Surrogate-model predictions

* LaMg3(110)/GaP(100): ML-estimated r²SCAN+rVV10 (remark: this method failed a lab check: work of separation) W_sep 2.05 J m-2
* B-terminated VB2(0001) (aluminium diboride type) covered by Ir(001): ML-estimated r²SCAN+rVV10 (remark: this method has passed no lab check, and failed one on pairs that react) W_sep 5.23 J m-2
* Pm-3m KMgF3(100) on P4/nmm BiOCl(001): ML-estimated r²SCAN+rVV10 W_sep 0.39 J m-2
* HfRu(100)/Sr2Nb5O9(001): ML-estimated r²SCAN+rVV10 W_sep 2.53 J m-2
* TiSb2(110)/PtSe2(0001): ML-estimated r²SCAN+rVV10 W_sep 0.7 J m-2
* Cu3Sn(001)/Ir(111): ML-estimated r²SCAN+rVV10 W_sep 3.31 J m-2
* MgAg(110)/Ti5Si4(101): ML-estimated r²SCAN+rVV10 W_sep 2.25 J m-2
* Pb(100)/PrB6(111): ML-estimated r²SCAN+rVV10 W_sep 0.83 J m-2
* Cr(100)/Sr3P2O8(01-12): ML-estimated r²SCAN+rVV10 (remark: this method failed a lab check: work of separation) W_sep 0.93 J m-2
* V6C5(0001)/tetragonal ZrO2(100): ML-estimated r²SCAN+rVV10 (remark: this method failed a lab check: work of separation) W_sep 1.54 J m-2
* TaN(10-10) (P-6m2)/Cr(111): ML-estimated r²SCAN+rVV10 W_sep 3.31 J m-2
* Pd2Ge(11-21)/HgCdO2(010): ML-estimated r²SCAN+rVV10 (remark: this method failed a lab check: work of separation) W_sep 1.37 J m-2